Estimated by a model fitted to DFT

With estimated r2SCAN+rVV10, we obtain for a hexagonal La (0001)/monoclinic Co₂Al₉ (101) stack a work of separation W_sep of 2.9 J m⁻².

With estimated r2SCAN+rVV10, we obtain for a trigonal Ti₂O (01-11)/monoclinic MnPS₃ (001) stack (remark: this method failed a lab check: work of separation) a work of separation W_sep of 1.9 J m⁻².

With estimated r2SCAN+rVV10, we obtain for a rhombohedral PdCoO₂ (01-12)/orthorhombic RbO (011) stack (remark: this method failed a lab check: work of separation) a work of separation W_sep of 0.5 J m⁻².

Calculations on a hexagonal Ti₃AlC₂ (0001)/rhombohedral Ti₈C₅ (0001) stack with estimated r2SCAN+rVV10 yield a work of separation W_sep of 5.4 J m⁻².